Properties predicted by machine learning for possibly hypothetical materials (not first-principles results).

We ran ML-r2SCAN+rVV10 on Pt8 Sn12 Tb3 Zr1 (space group P3̄m1, #164) and found that its unscreened intraband plasma energy is 3.5 eV.
When Mg1 Ni2 Y2 (space group P4/mbm, #127) is calculated with ML-r2SCAN meta-GGA, the unscreened intraband plasma energy is 3.7 eV.
When Al1 Fe1 Ge1 Zr1 (space group F4̄3m, #216) is calculated with ML-r2SCAN meta-GGA, the unscreened intraband plasma energy is 3.4 eV.
We ran ML-r2SCAN meta-GGA on Pd2 Pt1 Y2 (space group Immm, #71) and found that its unscreened intraband plasma energy is 4.2 eV.
We ran ML-r2SCAN meta-GGA on Bi1 Lu1 Mn1 O7 Y1 (space group Fd3̄m, #227) and found that its unscreened intraband plasma energy is 1.5 eV.
We ran ML-r2SCAN meta-GGA on Ag1 Cu9 Eu2 Ga10 Zn9 (space group C2/m, #12) and found that its unscreened intraband plasma energy is 4.6 eV.
When Eu1 O6 Pb2 Tc1 (space group Fm3̄m, #225) is calculated with ML-r2SCAN meta-GGA, the unscreened intraband plasma energy is 1.5 eV.
When Co6 In3 Zr2 (space group Cmmm, #65) is calculated with ML-r2SCAN meta-GGA, the unscreened intraband plasma energy is 2.5 eV.